Surrogate-model predictions

- θ-Al2O3, complex of a single Al interstitial and an extra Co atom between lattice sites at nearest-neighbour separation: surrogate HSE06 (remark: shallow levels aren't counted) ε(+1/0) − E_V 5.48 eV
- zinc-blende GaP in F-43m, interstitial Cl next to interstitial vanadium (V, which isn't a vacancy): ML-predicted HSE06 (remark: shallow levels aren't counted) (3+/2+) thermodynamic transition level above the valence band edge 0.01 eV
- diamond cubic Si, Ag on Si's site next to interstitial O: ML-estimated HSE06 binding energy in the neutral charge state 0.5 eV
- C-type Y2O3, Ca on Y's site next to interstitial Cu: ML-estimated HSE06 energy released by the reaction Ca_Y(-1) + Cu_i(+1) → Ca_Y–Cu_i(0) 0.5 eV
- zinc-blende AlAs in F-43m, Br on As's site next to O on As's site: surrogate HSE06 binding energy (positive if they attract) (Fermi level at the conduction band's bottom) 0.68 eV
- hafnon, HfSiO4, single Ga atom replacing Hf paired with N occupying one O site at nearest-neighbour distance: estimated HSE06 binding energy (positive if they attract) (Ga_Hf(0) + N_O(+2) → Ga_Hf–N_O(+2)) 2.88 eV
- zinc-blende SiC, substitutional gallium on the silicon sublattice paired with a vacant carbon site: ML-estimated HSE06 (remark: shallow levels aren't counted) ε(+1/0) − E_V 2.14 eV
- hexagonal La2O3, Al on La's site next to C on La's site: ML-HSE06 binding energy (attraction positive) for Al_La(+1) + C_La(+2) → Al_La–C_La(+3) 0.57 eV
- Hf0.5Zr0.5O2 in hafnia's polar orthorhombic form, with Hf and Zr in alternate (001) planes, Ti-on-Hf substitution as a nearest neighbour of an extra F atom between lattice sites: estimated HSE06 pair binding energy (Ti_Hf(0) + F_i(0) → Ti_Hf–F_i(0)) 0.23 eV
- rock-salt MgO, complex of C on the O site and Y substituting for Mg: estimated HSE06 pair binding energy for a Fermi level at the valence band's top -2.69 eV
- wurtzite GaN, substitutional Na on the Ga site in the first coordination shell of a single Be interstitial: surrogate HSE06 complex binding energy, Na_Ga(-2) + Be_i(+2) → Na_Ga–Be_i(0) 3.04 eV
- m-HfO2, nearest-neighbor pair of a C interstitial and Lu replacing a Hf atom: surrogate HSE06 pair binding energy at total charge +3 1.21 eV